These calculated values have been blurred a little, so none is exact

| formula | case | theory | remark | result |
|---|---|---|---|---|
| monoclinic HfO2 | one Ta atom in place of a host Hf atom in the first coordination shell of La on the Hf sublattice | approximate HSE06 | the host may rearrange around La_Hf–Ta_Hf(+2); the host may rearrange around La_Hf(+1) | binding energy (attraction positive) for La_Hf(+1) + Ta_Hf(+1) → La_Hf–Ta_Hf(+2) 0.2 eV |
| wurtzite GaN | germanium at a gallium site beside fluorine at a nitrogen site | approximate HSE06 | - | neutral-state association energy 1.43 eV |
| diamond cubic Si | 1NN complex of an interstitial O atom with the O_i defect | approximate HSE06 | - | energy lowering upon pairing, O_i(0) + O_i(0) → O_i–O_i(0) 0.39 eV |